Neural-network predictions for materials that may not exist (not calculations):

tetragonal Ba2CoSi2O7 was studied in ML-r²SCAN+U and HSE06, where its largest shear d equals 1.92 pC/N.